| Crystal | Symmetry | System | Functional | WF [eV] |
|---|---|---|---|---|
| Sc6PTe3S2 | #12 | (310) surface plane | ML-DFT (PBEsol) | 3.33 |
| Pd3Ir4Sn3La6 | #75 | (210) surface plane | ML-r2SCAN meta-GGA | 3.18 |
| AlMo2V3 | #123 | (201) surface plane | ML-r2SCAN meta-GGA | 4.26 |
| Al2Ag4Mg | #139 | (211) surface plane | ML-r2SCAN meta-GGA | 4.24 |
| Sr5GeSi2 | I4/mcm | (310) surface | ML-r²SCAN+rVV10 | 2.66 |
| V3Ta6Sc3S22 | #123 | (101) surface plane | ML-r²SCAN+rVV10 | 5.20 |
| Hf4B3 | #15 | (10-1) surface plane | ML-r²SCAN+rVV10 | 3.74 |
| FeY | #51 | (001) surface plane | ML-r2SCAN meta-GGA | 3.04 |